formula & functional & ΔG$_{seg}$ at grain boundaries [eV] \\
\hline
Zr in the Al matrix (T = 500 K) & ML-r2SCAN & -0.5 \\
H in the Ti matrix (T = 500 K) & ML-r2SCAN & 0.0 \\